Task: estimate the ML-r²SCAN shifted to the HSE06 gap + spin-orbit coupling result for YHICl in R3m.
Answer: refractive index at 589 nm (along c) 2.20

Q: What does ML-r²SCAN+U shifted to the HSE06 gap give for Ti$_3$SnO$_8$ in P6$_3$mc?
A: The refractive index at 589 nm (along c) is 2.19.

Q: What does ML-r²SCAN shifted to the HSE06 gap give for K$_2$Pb$_2$Ti$_2$O$_7$ in P$\bar{3}$m1?
A: The refractive index at 589 nm (along c) is 1.95.

Q: What does ML-r²SCAN shifted to the HSE06 gap give for CsK$_2$Ho(AsO$_4$)$_2$ in P$\bar{3}$m1?
A: The refractive index at 589 nm (along c) is 1.70.

Q: What does ML-r²SCAN+rVV10 shifted to the HSE06 gap give for PdO$_2$ in P6$_3$mc?
A: The refractive index at 589 nm (along c) is 2.61.

Task: estimate the ML-r²SCAN+rVV10 shifted to the HSE06 gap result for orthorhombic Sn2MnAlS5 in Cmc21.
Answer: refractive index at 589 nm (along c) 3.06

Task: estimate the ML-r²SCAN+U+rVV10 shifted to the HSE06 gap result for CrCd$_7$I$_{14}$Cl$_2$ in P2$_1$.
Answer: refractive index at 589 nm (along c) 2.17

Task: estimate the ML-r²SCAN+U shifted to the HSE06 gap result for Mg5P6AtO24 in R3.
Answer: refractive index at 589 nm (along c) 1.76

Task: estimate the ML-r²SCAN+U+rVV10 shifted to the HSE06 gap result for K2Np2Tl3CoCl15 in C2/m.
Answer: refractive index at 589 nm (along c) 1.82

Task: estimate the ML-r²SCAN shifted to the HSE06 gap result for Sr$_3$ZnON$_2$ in P4/mmm.
Answer: refractive index at 589 nm (along c) 2.77

Q: What does ML-r²SCAN+rVV10 shifted to the HSE06 gap give for Ta(SO$_4$)F$_3$ in P2$_1$2$_1$2$_1$?
A: The refractive index at 589 nm (along c) is 1.66.

Task: estimate the ML-r²SCAN+rVV10 shifted to the HSE06 gap result for SrGdAgSeS$_2$ in Cmcm.
Answer: refractive index at 589 nm (along c) 2.64